Machine-learning estimates, not calculations

P4/nmm BiOCl(001) on Cmc21 Bi2SiO5(110)
functional: surrogate r2SCAN+rVV10
ideal work of separation: 0.22 J m⁻²

orthorhombic Cu$_{3}$Sn(100) with a face-centered cubic Ac(111) overlayer
functional: surrogate r2SCAN+rVV10
ideal work of separation: 2.21 J m⁻²

P63/mcm Mn5Ge3(10-10) on P21/m NbSe3(001)
functional: surrogate r2SCAN+rVV10
ideal work of separation: 1.21 J m⁻²

cubic Cs$_{2}$TeCl$_{6}$(110) with a fluorite-type DyH$_{2}$(110) overlayer
functional: surrogate r2SCAN+rVV10
remark: this method failed a lab check: work of separation
ideal work of separation: 1.4 J m⁻²

hexagonal NbN(10$\bar{1}$0) with a tetragonal Zr$_{2}$Si(211) overlayer
functional: surrogate r2SCAN+rVV10
ideal work of separation: 3.34 J m⁻²

P63/mmc Ti(0001) on Cmcm FeAl6(111)
functional: surrogate r2SCAN+rVV10
ideal work of separation: 3.79 J m⁻²

Pd(111)–Nb$_{2}$C(0001) interface
functional: surrogate r2SCAN+rVV10
remark: this method has passed no lab check, and failed one on pairs that react
ideal work of separation: 5.4 J m⁻²

4H SiC(11$\bar{2}$0) with an anticotunnite Cs$_{2}$S(100) overlayer
functional: surrogate r2SCAN+rVV10
ideal work of separation: 0.54 J m⁻²

I4/mcm Cr5B3(112) on Cmcm CaPtO3(010)
functional: surrogate r2SCAN+rVV10
remark: this method failed a lab check: work of separation
ideal work of separation: 4.99 J m⁻²

Pm-3m PrB6(111) on P-3m1 Ba5Nb4O15(0001)
functional: surrogate r2SCAN+rVV10
remark: this method failed a lab check: work of separation
ideal work of separation: 0.95 J m⁻²

orthorhombic Pd$_{7}$Se$_{4}$(100) with a CsCl-type YAg(100) overlayer
functional: surrogate r2SCAN+rVV10
ideal work of separation: 4.23 J m⁻²

Cu$_{3}$Au(111)–Sn-terminated CaSnO$_{3}$(010) interface
functional: surrogate r2SCAN+rVV10
remark: this method failed a lab check: a work of adhesion's change between two substrates
ideal work of separation: 1.44 J m⁻²

I-42d CuGaSe2(110) on Pnma LaGaO3(100)
functional: surrogate r2SCAN+rVV10
ideal work of separation: 1.22 J m⁻²

cubic VFeSb(100) with a cubic CoAl(110) overlayer
functional: surrogate r2SCAN+rVV10
remark: this method failed a lab check: work of separation
ideal work of separation: 2.72 J m⁻²

orthorhombic Cs$_{2}$P$_{3}$(001) with a trigonal GeO$_{2}$(01$\bar{1}$1) overlayer
functional: surrogate r2SCAN+rVV10
ideal work of separation: 0.97 J m⁻²

tetragonal FePd(101) with a rhombohedral Y$_{2}$C(0001) overlayer
functional: surrogate r2SCAN+rVV10
ideal work of separation: 3.27 J m⁻²

R-3m PtTe(0001) on P6/mmm AlB2(0001)
functional: surrogate r2SCAN+rVV10
ideal work of separation: 0.82 J m⁻²

orthorhombic BeSiN$_{2}$(100) with a monoclinic SrAl$_{4}$O$_{7}$(100) overlayer
functional: surrogate r2SCAN+rVV10
ideal work of separation: 1.8 J m⁻²

R-3m B6As(10-11) on P-4m2 CdZnTe2(112) [zincblende (110)]
functional: surrogate r2SCAN+rVV10
ideal work of separation: 1.69 J m⁻²

tetragonal AgAlS$_{2}$(110) with a fcc Cu(111) overlayer
functional: surrogate r2SCAN+rVV10
remark: this method failed a lab check: work of separation
ideal work of separation: 1.28 J m⁻²

cubic YPd$_{3}$(100) with a cubic LuRh$_{2}$(100) overlayer
functional: surrogate r2SCAN+rVV10
ideal work of separation: 3.79 J m⁻²

orthorhombic BaZnF$_{4}$(010) with a cubic Mo$_{3}$Ge(110) overlayer
functional: surrogate r2SCAN+rVV10
remark: this method failed a lab check: work of separation
ideal work of separation: 1.12 J m⁻²

orthorhombic TaNi$_{3}$(001) with a H-phase Ti$_{2}$AlN(0001) overlayer
functional: surrogate r2SCAN+rVV10
ideal work of separation: 5.33 J m⁻²

cubic GaN(110) with a tetragonal Hf$_{5}$Te$_{4}$(110) overlayer
functional: surrogate r2SCAN+rVV10
remark: this method failed a lab check: work of separation
ideal work of separation: 1.08 J m⁻²

skutterudite CoSb$_{3}$(110) with a hexagonal V$_{2}$AlC(0001) overlayer
functional: surrogate r2SCAN+rVV10
remark: this method failed a lab check: work of separation
ideal work of separation: 3.34 J m⁻²

P-3m1 Ti2O(01-11) on P4/mbm Mo3B2(100)
functional: surrogate r2SCAN+rVV10
ideal work of separation: 4.11 J m⁻²

hexagonal PtSn(10$\bar{1}$0) with a hexagonal WN(10$\bar{1}$0) overlayer
functional: surrogate r2SCAN+rVV10
ideal work of separation: 1.13 J m⁻²

orthorhombic GdScO$_{3}$(100) with an orthorhombic perovskite SrNbO$_{3}$(100) overlayer
functional: surrogate r2SCAN+rVV10
remark: this method failed a lab check: work of separation
ideal work of separation: 3.29 J m⁻²

La(111)–corundum-structured Ga$_{2}$O$_{3}$(0001) interface
functional: surrogate r2SCAN+rVV10
remark: this method failed a lab check: a work of adhesion's change between two substrates
ideal work of separation: 2.52 J m⁻²

cubic ScPdSb(110) with a face-centered cubic Ag(100) overlayer
functional: surrogate r2SCAN+rVV10
remark: this method failed a lab check: work of separation
ideal work of separation: 1.84 J m⁻²

tetragonal FePd(101) with a cubic ScS(100) overlayer
functional: surrogate r2SCAN+rVV10
ideal work of separation: 1.95 J m⁻²

Immm Li2PdO2(001) on P21/c Ba2Bi2O5(10-1)
functional: surrogate r2SCAN+rVV10
ideal work of separation: 0.73 J m⁻²